# Properties predicted by machine learning for materials that may not exist (not calculations)

At the ML-r2SCAN meta-GGA level, Ca2LaSmGa2O8 (space group Pnma) shows a r2SCAN electronic dielectric constant of 3.92.
According to ML-r2SCAN meta-GGA, Al₂Ga₂GeO₈ (space group C2/m, no. 12) has a high-frequency relative permittivity of 3.33.
According to ML-r2SCANh, AgAsGa₂Se₂ (space group Pbcn, no. 60) has a high-frequency relative permittivity of 8.3.
According to ML-r2SCAN meta-GGA, NaS₂Sc (space group C2/m, no. 12) has a r2SCAN electronic dielectric constant of 5.47.
At the ML-r2SCAN and HSE06 level, Cd₂CrIn₃S₈ (space group R-3m, no. 166) shows a high-frequency relative permittivity of 6.40.
According to ML-r2SCAN and r2SCAN+rVV10, CaCs₄Mg₃P₄ (space group I-4, no. 82) has a high-frequency relative permittivity of 6.06.
According to ML-HSE06 hybrid DFT, CdN₄Ta₂ (space group Fd-3m, no. 227) has a high-frequency relative permittivity of 9.2.
At the ML-HSE06 hybrid DFT level, Cs7RbIr2O8 (space group C2/m) shows a high-frequency relative permittivity of 3.43.
At the ML-HSE06, on the structure from r2SCAN level, Cs2ZrSe3 (space group Cmcm) shows an ε_∞ (HSE06) of 4.42.
According to ML-r2SCAN+U and HSE06, CF₇Ti (space group P2, no. 3) has a high-frequency relative permittivity of 2.05.
At the ML-r2SCAN meta-GGA level, BeAl2SiP4 (space group Pc) shows a high-frequency relative permittivity of 8.2.
At the ML-HSE06 hybrid DFT level, Co(CH₄N₂S)₂(SCN)₂ (space group P-1, no. 2) shows a high-frequency relative permittivity of 3.42.
According to ML-r2SCAN meta-GGA, F₈Tl₂U (space group I4/mmm, no. 139) has a r2SCAN electronic dielectric constant of 2.88.
At the ML-HSE06 hybrid DFT level, BrCu₂H₃O₃ (space group P2₁/m, no. 11) shows a high-frequency relative permittivity of 3.46.
At the ML-r2SCAN meta-GGA level, CsSe₄Tl₂V (space group I-42m, no. 121) shows a high-frequency relative permittivity of 6.68.
According to ML-HSE06 hybrid DFT, BaO₈Sc₂Zn₄ (space group P2/m, no. 10) has a high-frequency relative permittivity of 3.84.
According to ML-r2SCAN meta-GGA, Al₃O₈Pb₂Sc (space group Pn-3m, no. 224) has a high-frequency relative permittivity of 3.77.
At the ML-r2SCANh level, HoLu₇O₃₂Ta₈ (space group C2, no. 5) shows a high-frequency relative permittivity of 4.18.
At the ML-r2SCAN meta-GGA level, FNb₂O₆Sb (space group Imma, no. 74) shows a r2SCAN electronic dielectric constant of 5.85.
According to ML-r2SCAN meta-GGA, Ba₂Si (space group Pnma, no. 62) has a high-frequency relative permittivity of 16.2.
At the ML-r2SCAN meta-GGA level, Al₂Br₆CsF (space group Pa-3, no. 205) shows a r2SCAN electronic dielectric constant of 2.60.
At the ML-HSE06 hybrid DFT level, In2NpCl3F3 (space group Amm2) shows a high-frequency relative permittivity of 4.26.
According to ML-HSE06 hybrid DFT, As₂CaO₈Zn₂ (space group P2₁/c, no. 14) has a high-frequency relative permittivity of 2.78.
At the ML-r2SCAN meta-GGA level, MgHg2Se2Te (space group Cmc21) shows a r2SCAN electronic dielectric constant of 8.3.
According to ML-r2SCAN meta-GGA, MoO₇Te₂ (space group Pnnm, no. 58) has a r2SCAN electronic dielectric constant of 4.37.
According to ML-r2SCAN meta-GGA, Lu₂S₂Te (space group Amm2, no. 38) has a r2SCAN electronic dielectric constant of 6.75.
At the ML-r2SCAN meta-GGA level, AlSiTe₃ (space group R-3, no. 148) shows a high-frequency relative permittivity of 9.4.
According to ML-r2SCAN+U and HSE06, Cs4Ca2AmZr3PbO13 (space group P-1) has a high-frequency relative permittivity of 3.85.
According to ML-HSE06 hybrid DFT, HoKS₂ (space group R-3m, no. 166) has a high-frequency relative permittivity of 4.38.
At the ML-HSE06 hybrid DFT level, Ba2Pt(OH)8 (space group P63cm) shows a high-frequency relative permittivity of 2.99.
According to ML-r2SCAN meta-GGA, CaClCuO₃Sm (space group P4/nmm, no. 129) has a high-frequency relative permittivity of 4.95.
At the ML-HSE06 hybrid DFT level, As₂Na₂S₃Se (space group Pmc2₁, no. 26) shows a high-frequency relative permittivity of 6.26.